Hf70B30 glass (3.042 g/cm3) by ML-r²SCAN+rVV10 (remark: a learned potential made the glass) → Young's modulus of elasticity 200 GPa
amorphous Ge58As15Te11Se16 by ML-r²SCAN with HSE06's shift (remark: a learned potential made the glass; this method failed a lab check) → predicted Tauc-plot optical bandgap 0.43 eV
amorphous 80.6In2O3·13.6Ta2O5·5.8HfO2 by ML-r²SCAN+rVV10 (remark: a learned potential made the glass) → Young's modulus of elasticity 107 GPa
amorphous 65Ga2O3·35Al2O3 by ML-r²SCAN+rVV10 (remark: a learned potential made the glass) → Young's modulus of elasticity 129 GPa
HfN4Si2 in Pm by ML-DFT (r2SCAN) → shear modulus of elasticity 85 GPa
B2NiO7 in C2 by ML-r²SCAN+U → hole effective mass mp* 7.5 m0
AgNaS3Zr in P21/m, (110) slab, from the bulk band edges by ML-hybrid DFT (HSE06) → ionization potential (IP) 4.93 eV
Al14Mg3N24Sn3Y4 in Cm by ML-DFT (r2SCAN) → directionally averaged lattice thermal conductivity κl at 300 K for a monoisotopic composition (Peierls–Boltzmann equation, r2SCAN) 19.9 W/(m·K)
In6KRb5Se12 in P4/nbm, (100) slab by ML-r²SCAN+rVV10 → ionization potential (IP) 5.48 eV
PtCoO2(0001) on top of HfSe2(0001) by ML-r²SCAN+rVV10 (remark: this method failed a lab check) → interface separation energy 2.05 J m⁻²
MnO3Tl2 in F-43m by ML-DFT (r2SCAN) → shear modulus of elasticity 10.1 GPa
SSeW in R3m, Se_S, under the most favorable growth conditions for the defect by ML-r²SCAN+rVV10 with HSE06 band edges (remark: further charges may be stable) → E_form (EF at midgap) -0.06 eV